# Predictions of a model fitted to DFT for possibly hypothetical materials (not simulated directly)

Within ML-DFT-r2SCAN, Al3Pd/Al2O3, with 7 O/nm² at the interface (remark: a learned potential made the glass) is found to have a W_sep (unrelaxed) of 2.98 J m⁻².
Within ML-DFT-r2SCAN, an Al3Mn5Ge2(110) slab [Cmcm] is found to have an E_surf of 1.34 J m⁻².
a Fe3In4Mg4La9(021) slab [Cmcm] was studied in ML-DFT-r2SCAN, where its E_surf equals 0.87 J m⁻².
Within ML-DFT-r2SCAN, the neutral iron vacancy in FeMnTi4 [P4/mmm] (Fe-rich growth conditions) is found to have a formation enthalpy of 1.79 eV.
Within ML-r2SCAN+rVV10, SiVTe2 [Pmna] is found to have an estimated energy gap of 0.07 eV.
Within ML-DFT-r2SCAN, HgSnNi4NdSr6 [P6_3mc] is found to have an intrinsic resistivity at 300 K of 89 micro-ohm cm.
Within ML-r2SCAN+rVV10, monolayer PtSe2 on Ru(0001) is found to have a W_ad (unrelaxed) of 1.86 J m⁻².
V2Cu4Ca [I4/mmm] was studied in ML-DFT-r2SCAN, where its modulus of rigidity equals 48.4 GPa.
a CoSi2(111) contact to single-layer SnS2 was studied in ML-r2SCAN+rVV10, where its W_ad (unrelaxed) equals 0.90 J m⁻².
F on S's site in Sr2SF2 [I4/mmm] was studied in ML-r2SCAN with HSE06 band edges (remark: further charges may be stable), where its transition level ε(0/-) measured from the VBM equals 3.96 eV.
Ac2Si2S7 [P-1] was studied in ML-DFT-HSE06, where its estimated energy gap equals 3.65 eV.
Within ML-HSEsol, TcSc23Se24S24 [P1] (remark: without LO-TO splitting) is found to have a highest-frequency Γ mode without LO–TO splitting of 386 cm⁻¹.
Within ML-r2SCAN+rVV10, the (201) surface of Ga3Te9MoAs10 [P2/m] is found to have an E_surf of 0.31 J m⁻².
Within ML-DFT-HSE06, W2PbTl2O8 [R-3m] is found to have an estimated energy gap of 4.52 eV.
Within ML-DFT-r2SCAN, a RhRb3(001) slab [P2_1/m] is found to have a WF of 1.95 eV.
Within ML-DFT-HSE06, Cu3SbSe3 [P212121] is found to have an estimated energy gap of 1.59 eV.
Within ML-r2SCAN+rVV10 with HSE06 band edges, tellurium substituting for phosphorus in Zn21La14BaP30 [Pmn2_1] (at the allowed chemical potentials that minimize its formation energy) (remark: further charges may be stable) is found to have a ΔH_f (E_F = E_VBM + E_g/2) of 0.72 eV.
MoSb2Te4 [R-3m] was studied in ML-r2SCAN+rVV10, where its bulk modulus K equals 35.2 GPa.
Within ML-r2SCAN+rVV10, a SrTiO3(100)/CsICl2(12-32) junction (remark: this method failed a lab check) is found to have an ideal work of separation (W_sep) of 0.38 J m⁻².
Within ML-DFT-HSE06, glassy Si0.88Ti0.12O1.71N0.19 (remark: a learned potential made the glass) is found to have an estimated band gap including tail states of 3.76 eV.
Bi6Mg2Hf4Ca3 [Cm] was studied in ML-r2SCAN and r2SCAN+rVV10, where its low-frequency dielectric constant equals 25.3.
Sn migration by the interstitial mechanism in Sr2Sn [Fm-3m] (path: the easiest) was studied in ML-r2SCAN on a learned potential's paths, where its migration energy equals 0.87 eV.
β-Al1.5In0.5O3/β-Al0.75Ga1.25O3 on β-Al0.5In0.25Ga1.25O3(−201) was studied in an ML model of a dielectric-dependent hybrid+SOC (remark: this method failed a lab check), where its conduction band discontinuity ΔE_c (positive if higher in β-Al0.75Ga1.25O3) equals -0.46 eV.
Within ML-r2SCAN with HSE06 band edges, a bismuth-on-aluminum antisite in AlBiO3 [R32] (at the allowed chemical potentials that minimize its formation energy) (remark: further charges may be stable) is found to have a ΔH_f (E_F = E_VBM + E_g/2) of 2.83 eV.